Output of a DFT surrogate for materials that may not exist (not calculations).

ML-r²SCAN+rVV10 run on Ca15MgB6N13 [P63/mmc] finished: reflectance at 650 nm = 12.2 %
ML-r2SCAN meta-GGA run on orthorhombic Sr2Ag3In4Ga [Pca21, No. 29] finished: absorption cross section per particle volume (C_abs/V) for a small sphere immersed in water, 400 to 700 nm = 20.2 μm²/μm³